At the ML-HSE06 level, barium substituting for potassium in rock-salt HK (remark: further charges may be stable) shows a (+/0) charge transition level above the VBM of 4.19 eV. According to ML-r2SCAN and HSE06, orthorhombic AlBeGaO$_{4}$ (space group Imma) has a high-frequency relative permittivity of 3.22. According to ML-r2SCAN, a monoclinic Cd$_{2}$O$_{8}$Ru$_{3}$(110) slab (space group C2/m) (from the bulk band edges) has an E$_{vac}$ − E$_{VBM}$ of 5.09 eV. At the ML-r2SCAN level, a rhombohedral N$_{2}$SrZr(01$\bar{1}$2) slab (space group R$\bar{3}$m) shows an E$_{vac}$ − E$_{VBM}$ of 2.76 eV. At the ML-r2SCAN+rVV10 level, the ZnTe (100) [F$\bar{4}$3m]/Rh (111) [Fm$\bar{3}$m] interface (remark: this method failed a lab check) shows a work of separation (WoS) of 2.24 J m-2. According to ML-HSE06+SOC, In$_{x}$Ga$_{1-x}$P (x = 0.6875)/Al$_{0.3125}$Ga$_{0.6875}$As$_{0.0625}$P$_{0.9375}$, strained to Ge (110) (remark: this method failed a lab check) has a conduction band offset of Al$_{0.3125}$Ga$_{0.6875}$As$_{0.0625}$P$_{0.9375}$ with respect to In$_{0.6875}$Ga$_{0.3125}$P of 0.13 eV. According to ML-HSE06, triclinic Ac$_{3}$Ce$_{3}$P$_{2}$S$_{19}$SmTl$_{8}$ (space group P1) (remark: 4f levels left out) has a predicted band gap E$_{g}$ of 0.99 eV. According to ML-r2SCAN+rVV10 with HSE06 band edges, the Sn (110) [I4$_{1}$/amd]/Ba$_{3}$In$_{2}$O$_{6}$ (001) [I4/mmm] interface (remark: this method failed a lab check) has an n-type Schottky barrier height of -0.26 eV.